Estimates from a network trained on simulations for real and hypothetical materials (not first-principles results)

ML-DFT-r2SCAN run on ScAu6Rh2 in P4/mmm finished: absorptive part of the interband relative permittivity at 0.75 eV = 51
ML-r2SCAN+rVV10 run on Gd3Au3Ge4 in I-43d finished: effective hole mass for density of states calculations = 5 m0
ML-DFT-r2SCAN run on YNi2GeAs in Pmn21 finished: minimum reflectance of the dip = 41 %
ML-DFT-r2SCAN run on Co4CuGe in C2/m finished: transverse sound velocity = 2.9 km s⁻¹
ML-DFT-r2SCAN run on Gd3Au2P9 in Immm finished: unscreened intraband plasma energy = 2.2 eV
ML-DFT-r2SCAN run on Ca2ZnAuN in P4/mmm finished: absorptive part of the interband relative permittivity at 5 eV = 4.6
ML-r2SCAN + spin-orbit coupling run on spherocobaltite (cobalt carbonate) finished: α (VB spin splitting) = 0.000 eV Å
ML-r2SCAN+U run on BaFeO2 in P21/c finished: maximum atomic magnetic moment μ_max = 3.3 Bohr magnetons